Estimates for ideal, clean interfaces

ML-predicted r2SCAN+rVV10 gives Ta3B2(110) on CaBr2(110) (remark: this method failed a lab check: work of separation) a work of interfacial separation of 0.6 J/m2. ML-predicted r2SCAN+rVV10 gives MgMoN2(0001) on NaBiO3(0001) a work of interfacial separation of 4 J/m2. ML-predicted r2SCAN+rVV10 predicts that CuAu(110) on Te2O5(001) (remark: this method failed a lab check: work of separation) has a work of interfacial separation of 0.9 J/m2. ML-predicted r2SCAN+rVV10 gives WSi2(101) on As2O5(110) (remark: this method failed a lab check: work of separation) a work of interfacial separation of 2.9 J/m2.